Estimates, from a fitted model

# ML-estimated room-temperature thermal conductivity [W/(m K)]; ML-estimated enthalpy of formation [eV atom⁻¹]
Sr0.1Mg0.9S, 3.6 -1.8
Sm3.65Ho0.35Bi3, 1.9 -1.0
Si0.8Ga0.2, 18 0.02
Ca0.99Mg0.01CO3, 2.3 -2.5
Ca2In2S5, 1.7 -1.5
Al0.1Ga0.9Gd3O6, 2.8 -3.5
Er3Mg0.485Ba0.015SiS7, 1.1 -1.9
CeCuSeO, 2.2 -2.2
NiPY (F-43m), 15 -1.3
FeSbSc, 6.6 -0.64
GaGe3NaO8, 2.9 -2.1
Co0.368Fe0.552O (Fm-3m), 5.8 -1.5
Mg0.77Be0.23Se, 3.8 -1.4
Ag2NiS2 (I4/mmm), 3.9 -0.26
CrBiS3, 1.0 -0.62
CeP12Rh4, 10 -0.75